Learned estimates of DFT results for known or invented materials

[ML-r²SCAN with HSE06 band edges] Zr2Ga/gallium phosphide (001) interface (remark: this method failed a lab check): n-SBH = 1.03 eV
[ML-r²SCAN with HSE06 band edges] CaAu5/zinc selenide (001) interface (remark: this method failed a lab check): n-SBH = 0.69 eV